crystal, symmetry, case, functional, remark, result
interface of In0.8125Al0.1875As0.5P0.5 with InP0.75Sb0.25 (substrate: GaAs(001)), -, -, ML-HSE06 with spin–orbit coupling, this method failed a lab check, conduction-band offset (second layer minus the first layer) -0.14 eV
Ge6Pb2NCl, Fm-3m, -, ML-r2SCAN+rVV10, -, heat of formation -0.06 eV per atom
CeO2(110) [Fm-3m]/AgGaSe2(110) [I-42d] junction, -, -, ML-r2SCAN+rVV10, this method failed a lab check, W_sep 1.12 J m⁻²
Zn5Co2O8, Cm, -, ML-r2SCAN+U, -, incompressibility 146 GPa
glassy aluminum yttrium hafnium silicon oxide (Al0.4Y0.25Hf0.2Si0.15O1.675), -, -, ML-r²SCAN, a learned potential made the glass, static relative permittivity ε_r 12.2
La3GeRhAu3 (2-1-11), P-31m, -, ML-r²SCAN, -, surface energy γ 0.83 J m⁻²
Sr2BiInS5, Cmc21, Pb on Bi's site, ML-HSE, further charges may be stable, (0/+) thermodynamic transition level above the valence band edge 0.49 eV
Zr4BiB6, Cmmm, -, ML-r²SCAN, -, electron-phonon resistivity at 300 K 21.6 μΩ·cm